Approximate values from a learned model for materials that may not exist (not calculations).

Calculations on the interface between Ta₂Si and AlN(000-1) with ML-r²SCAN with HSE06 band edges (remark: this method failed a lab check) yield an n-type Schottky barrier height of 2.35 eV.

With ML-r²SCAN with HSE06 band edges, we obtain for the interface between VIr and Cd₂SeTe(001) (remark: this method failed a lab check) an n-type Schottky barrier height of 0.15 eV.

Calculations on Ag3Sn on Si(001), with segregated Ge with ML-r²SCAN with HSE06 band edges (remark: this method failed a lab check) yield an n-type Schottky barrier height of 0.55 eV.

With ML-r²SCAN with HSE06 band edges, we obtain for the interface between ZrBi and Cd₂SeTe(001) (remark: this method failed a lab check) an n-type Schottky barrier height of -0.18 eV.

With ML-r²SCAN with HSE06 band edges, we obtain for InBi on diamond(110) (remark: this method failed a lab check) an n-type Schottky barrier height of 4.09 eV.

Calculations on the interface between ScSn₂ and GaN(000-1) with ML-r²SCAN with HSE06 band edges (remark: this method failed a lab check) yield an n-type Schottky barrier height of 0.44 eV.

Calculations on Ir2P on c-BN(001) with ML-r²SCAN with HSE06 band edges (remark: this method failed a lab check) yield an n-type Schottky barrier height of 3.34 eV.

Calculations on V3Sb on H-terminated diamond(110) with ML-r²SCAN with HSE06 band edges (remark: this method failed a lab check) yield an n-type Schottky barrier height of 4.91 eV.

Calculations on Ca5Au2 on AlGaN2(0001) with ML-r²SCAN with HSE06 band edges (remark: this method failed a lab check) yield an n-type Schottky barrier height of 1.19 eV.

With ML-r²SCAN with HSE06 band edges, we obtain for the interface between WC and O-terminated diamond(111) (remark: this method failed a lab check) an n-type Schottky barrier height of 3.13 eV.

With ML-r²SCAN with HSE06 band edges, we obtain for the interface between PtSb and BP(110) (remark: this method failed a lab check) an n-type Schottky barrier height of 1.33 eV.

With ML-r²SCAN with HSE06 band edges, we obtain for ZrIr3 on Si(001) (remark: this method failed a lab check) an n-type Schottky barrier height of 0.47 eV.

Calculations on the interface between YPd₃ and ZnO(10-10) with ML-r²SCAN with HSE06 band edges (remark: this method failed a lab check) yield an n-type Schottky barrier height of -0.24 eV.

With ML-r²SCAN with HSE06 band edges, we obtain for the interface between NbH₂ and Ge(001) (remark: this method failed a lab check) an n-type Schottky barrier height of 0.55 eV.

Calculations on the interface between PdSn₃ and 6H-SiC(000-1) with ML-r²SCAN with HSE06 band edges (remark: this method failed a lab check) yield an n-type Schottky barrier height of 2.26 eV.

With ML-r²SCAN with HSE06 band edges, we obtain for the interface between NiSi and SiGe(110) (remark: this method failed a lab check) an n-type Schottky barrier height of 0.70 eV.

With ML-r²SCAN with HSE06 band edges, we obtain for the interface between HfNi₂Ga and InGaAs₂(001) (remark: this method failed a lab check) an n-type Schottky barrier height of -0.17 eV.

Calculations on the interface between Ni₂B and Si(111) with ML-r²SCAN with HSE06 band edges (remark: this method failed a lab check) yield an n-type Schottky barrier height of 0.57 eV.

Calculations on the interface between CoIn₂ and ZnO(0001) with ML-r²SCAN with HSE06 band edges (remark: this method failed a lab check) yield an n-type Schottky barrier height of -0.28 eV.

With ML-r²SCAN with HSE06 band edges, we obtain for the interface between VPt₂ and 3C-SiC(001) (remark: this method failed a lab check) an n-type Schottky barrier height of 0.71 eV.

With ML-r²SCAN with HSE06 band edges, we obtain for the interface between VN and AlGaAs₂(001) (remark: this method failed a lab check) an n-type Schottky barrier height of 1.18 eV.

Calculations on the interface between NiSi and Ge(111) with ML-r²SCAN with HSE06 band edges (remark: this method failed a lab check) yield an n-type Schottky barrier height of 0.62 eV.

Calculations on Hf5Ga3 on β-Ga2O3(010) with ML-r²SCAN with HSE06 band edges (remark: this method failed a lab check) yield an n-type Schottky barrier height of 0.10 eV.

With ML-r²SCAN with HSE06 band edges, we obtain for the interface between Yb₃Si₅ and GaN(10-10) (remark: this method failed a lab check) an n-type Schottky barrier height of 0.84 eV.

With ML-r²SCAN with HSE06 band edges, we obtain for VPd3 on GaN(10-10) (remark: this method failed a lab check) an n-type Schottky barrier height of 0.90 eV.

Calculations on the interface between Zr₃Cu₄Si₂ and GaN(10-10) with ML-r²SCAN with HSE06 band edges (remark: this method failed a lab check) yield an n-type Schottky barrier height of 0.74 eV.

Calculations on the interface between Pd₂B and diamond(110) with ML-r²SCAN with HSE06 band edges (remark: this method failed a lab check) yield an n-type Schottky barrier height of 4.26 eV.

With ML-r²SCAN with HSE06 band edges, we obtain for the interface between LaC₂ and BeTe(001) (remark: this method failed a lab check) an n-type Schottky barrier height of 1.18 eV.

Calculations on YRh on Si(110) with ML-r²SCAN with HSE06 band edges (remark: this method failed a lab check) yield an n-type Schottky barrier height of 0.42 eV.

Calculations on the interface between ZrIr₂ and InGaP₂(001) with ML-r²SCAN with HSE06 band edges (remark: this method failed a lab check) yield an n-type Schottky barrier height of 0.63 eV.

With ML-r²SCAN with HSE06 band edges, we obtain for the interface between HfRh and GaN(0001) (remark: this method failed a lab check) an n-type Schottky barrier height of 0.67 eV.

Calculations on HfW2 on Cd2SeTe(001) with ML-r²SCAN with HSE06 band edges (remark: this method failed a lab check) yield an n-type Schottky barrier height of 0.02 eV.